Machine-learning estimates, not calculations

{"formula": "wurtzite gallium nitride", "sg": "P63mc, #186", "case": "vacancy-assisted diffusion of substitutional Ni on Ga sites, doubly negative", "xc": "ML-predicted DFT-HSE06", "migration barrier [eV]": 2.34}
{"formula": "hexagonal lanthanum oxide", "sg": "P-3m1, #164", "case": "V_La–Lu_La complex", "xc": "ML-estimated DFT-HSE06", "remark": "shallow levels aren't counted", "(0/−) level relative to the valence band maximum [eV]": 0.99}
{"formula": "rutile tin dioxide", "sg": "P42/mnm, #136", "case": "V_O–As_Sn complex", "xc": "ML-estimated DFT-HSE06", "pair binding energy for neutral defects (energy released on pairing) [eV]": 1.23}
{"formula": "In2O3", "sg": "Ia-3", "case": "W migration by the interstitial mechanism, bixbyite, charge +2", "xc": "estimated DFT-r2SCAN", "migration barrier [eV]": 1.78}